Neural-network predictions for real and hypothetical materials:

- tetragonal Cs3HgBr5(110) surface (No. 140), from the bulk band edges: ML-r2SCAN+U+rVV10 ionisation energy 5.98 eV
- triclinic silver orthosilicate (No. 2): ML-DFT-r2SCAN mh* 2.36 mₑ
- monoclinic Cs2CdHg2S2O2 (No. 12): ML-r2SCAN+rVV10 E_form -0.98 eV/atom
- a-Al0.55Ti0.26Si0.19O1.574N0.1: ML-r2SCAN+rVV10 (remark: a learned potential made the glass) formation energy per atom -3.05 eV/atom
- Fe63Zr22Hf6P9 amorphous alloy: ML-DFT-r2SCAN (remark: a learned potential made the glass) ρ 7.72 g/cc
- monoclinic La4Al2Se9 (No. 14), at 300 K: ML-DFT-r2SCAN κL (isotopically pure) 0.77 W m-1 K-1
- Mg3Sb2(10-11) grown on CaSO4(100): ML-r2SCAN+rVV10 with HSE06 band edges valence band discontinuity ΔEv (positive if higher in Mg3Sb2) 5.54 eV
- amorphous Hf79Si14Ta7 oxide: ML-r2SCAN with HSE06's shift (remark: a learned potential made the glass; this method failed a lab check) predicted Tauc band gap 5.30 eV
- GaSb(111)A grown on ScAl3N4(010) [wurtzite (11-20)]: ML-r2SCAN+rVV10 with HSE06 band edges valence band discontinuity ΔEv (positive if higher in GaSb) 2.84 eV
- triclinic Ca3Mn7O13 (No. 2): ML-DFT-r2SCAN (remark: without LO-TO splitting) ω_max(Γ) 633 cm⁻¹
- monoclinic KPr2(SO4)2F3 (No. 15): ML-DFT-r2SCAN static dielectric constant 9.0
- tetragonal BaRhPdMgSn(101) surface (No. 129): ML-DFT-r2SCAN electron work function 2.45 eV
- NiGe(101)/LaLuO3(001) interface, coincidence cell 4: ML-r2SCAN+rVV10 with HSE06 band edges (remark: this method failed a lab check) electron injection barrier 3.37 eV
- monoclinic NaFeO3 (No. 12), O vacancy migration, ion charge: 1, path: the easiest: ML-HSE06 on a learned potential's paths Em 0.86 eV
- cubic Sc2V4Cr2Tc3Ag (No. 225): ML-DFT-r2SCAN plasma frequency 2.83 eV
- Ag(110)/Ca3WO6(010) interface: ML-r2SCAN+rVV10 with HSE06 band edges (remark: this method failed a lab check) electron injection barrier 0.93 eV